Surrogate-model predictions

When migration of interstitial Ta in WS2 in P63/mmc (bulk 2H, charge +1) is calculated with ML-predicted r2SCAN, the hopping barrier for long-range diffusion is 1.32 eV.